* Ca2SnO4 (space group Pbam): ML-r²SCAN pressure derivative of the band gap 40 meV/GPa
* C12H8MnBr6O5 (space group P-1): ML-r²SCAN+rVV10 pressure derivative of the band gap -87 meV/GPa
* LaSmTa2O8 (space group C2): ML-r²SCAN (remark: 4f levels left out) pressure derivative of the band gap 5 meV/GPa
* Li2CrO4 (space group Cmcm): ML-r²SCAN pressure derivative of the band gap -8 meV/GPa